Surrogate-model predictions

{"formula": "corundum Al2O3", "sg": "R-3c", "case": "diffusion of interstitial Mo, charge state 0", "xc": "ML-predicted DFT-HSE06", "migration barrier [eV]": 2.62}
{"formula": "c-BN", "case": "complex formed by a S atom occupying a N lattice site and a Sc atom occupying a B lattice site", "xc": "ML-estimated DFT-HSE06", "remark": "shallow levels aren't counted", "transition level ε(0/-) measured from the VBM [eV]": 5.68}
{"formula": "AlN", "case": "complex formed by a Be atom occupying an Al lattice site and a P atom occupying a N lattice site", "xc": "ML-estimated DFT-HSE06", "Eb for neutral defects (positive if bound) [eV]": 1.5}
{"formula": "diamond-cubic Ge", "sg": "Fd-3m", "case": "Mg on Ge's site next to interstitial C", "xc": "ML-DFT-HSE06", "remark": "shallow levels aren't counted", "transition level ε(0/-) measured from the VBM [eV]": 0.28}
{"formula": "HfSiO4", "sg": "I41/amd", "case": "Ge on Si's site next to P on O's site", "xc": "surrogate DFT-HSE06", "Eb for Ge(Si)⁰ + P(O)⁻ -> (Ge(Si)-P(O))⁻ (positive if bound) [eV]": 0.71}
{"formula": "rock-salt TaC", "sg": "Fm-3m", "case": "diffusion of Ta-site vanadium via Ta vacancies", "xc": "ML-estimated DFT-r2SCAN", "migration barrier [eV]": 4.82}
{"formula": "zinc-blende SiGe", "sg": "F-43m", "case": "N on Ge's site next to interstitial F, an ordered alloy", "xc": "surrogate DFT-HSE06", "Eb for EF at the CBM (positive if bound) [eV]": 0.34}
{"formula": "β-Ga2O3", "sg": "C2/m", "case": "complex formed by a Li atom occupying a Ga lattice site and a Sc atom occupying a Ga lattice site", "xc": "ML-estimated DFT-HSE06", "Eb for Li(Ga)⁺ + Sc(Ga)⁰ -> (Li(Ga)-Sc(Ga))⁺ (positive if bound) [eV]": 0.16}
{"formula": "rutile TiO2", "sg": "P42/mnm", "case": "B on Ti's site next to Be on Ti's site", "xc": "ML-DFT-HSE06", "remark": "shallow levels aren't counted", "transition level ε(2+/+) measured from the VBM [eV]": 0.35}
{"formula": "3C-SiC", "sg": "F-43m", "case": "Y on Si's site next to interstitial Fe", "xc": "ML-predicted DFT-HSE06", "Eb for Y(Si)⁰ + Fe(i)⁺ -> (Y(Si)-Fe(i))⁺ (positive if bound) [eV]": 1.47}
{"formula": "GaP", "case": "complex formed by a Sn atom occupying a Ga lattice site and a Ta atom occupying a Ga lattice site", "xc": "surrogate DFT-HSE06", "remark": "shallow levels aren't counted", "transition level ε(3+/2+) measured from the VBM [eV]": 0.46}
{"formula": "o-HfO2", "sg": "Pca2_1", "case": "complex formed by a Br atom occupying an O lattice site and interstitial Mn", "xc": "ML-DFT-HSE06", "Eb for Br(O)⁺ + Mn(i)⁴⁺ -> (Br(O)-Mn(i))⁵⁺ (positive if bound) [eV]": -0.55}
{"formula": "zinc-blende InP", "sg": "F-43m", "case": "F on P's site next to Mo on In's site", "xc": "surrogate DFT-HSE06", "Eb for F(P)²⁺ + Mo(In)⁺ -> (F(P)-Mo(In))³⁺ (positive if bound) [eV]": 0.09}
{"formula": "orthorhombic Si2N2O", "sg": "Cmc2_1", "case": "diffusion of interstitial Bi, charge state +1", "xc": "surrogate DFT-HSE06", "migration barrier [eV]": 0.99}
{"formula": "wurtzite BeO", "sg": "P6_3mc", "case": "complex formed by an Y atom occupying a Be lattice site and interstitial Ni", "xc": "surrogate DFT-HSE06", "remark": "shallow levels aren't counted", "transition level ε(-/3-) measured from the VBM [eV]": 9.13}
{"formula": "Si", "case": "complex formed by interstitial Co and interstitial Li", "xc": "ML-predicted DFT-HSE06", "Eb for Co(i)⁺ + Li(i)⁺ -> (Co(i)-Li(i))²⁺ (positive if bound) [eV]": -0.28}
{"formula": "CuAu-type In0.5Ga0.5As", "case": "complex formed by a Lu atom occupying an In lattice site and a N atom occupying an As lattice site, ordered mixed crystal", "xc": "ML-estimated DFT-HSE06", "Eb for Lu(In)⁰ + N(As)⁰ -> (Lu(In)-N(As))⁰ (positive if bound) [eV]": 0.39}
{"formula": "wurtzite GaN", "sg": "P63mc", "case": "Hf on Ga's site next to interstitial Fe", "xc": "estimated DFT-HSE06", "Eb for Hf(Ga)⁺ + Fe(i)⁺ -> (Hf(Ga)-Fe(i))²⁺ (positive if bound) [eV]": -0.37}
{"formula": "ZnTe", "case": "diffusion of interstitial Hf, charge state +4", "xc": "surrogate DFT-HSE06", "migration barrier [eV]": 1.71}
{"formula": "zircon (ZrSiO4)", "case": "complex formed by a Mn atom occupying a Si lattice site and a Ta atom occupying a Si lattice site", "xc": "ML-predicted DFT-HSE06", "remark": "shallow levels aren't counted", "transition level ε(0/-) measured from the VBM [eV]": 3.74}
{"formula": "C-type Y2O3", "case": "complex formed by a C atom occupying an O lattice site and interstitial Cl", "xc": "ML-estimated DFT-HSE06", "remark": "shallow levels aren't counted", "transition level ε(5+/3+) measured down from the CBM [eV]": 3.45}
{"formula": "ZnO", "case": "complex formed by a C atom occupying an O lattice site and a Ti atom occupying a Zn lattice site", "xc": "ML-estimated DFT-HSE06", "Eb for neutral defects (positive if bound) [eV]": 2.14}
{"formula": "GeO2", "sg": "P42/mnm", "case": "C migration by the interstitial mechanism, rutile, charge +2", "xc": "ML-estimated DFT-r2SCAN", "migration barrier [eV]": 1.54}
{"formula": "ZrN", "sg": "Fm-3m", "case": "S migration by the vacancy mechanism, rock-salt, on N's site, paired with a vacancy of N", "xc": "ML-DFT-r2SCAN", "migration barrier [eV]": 3.8}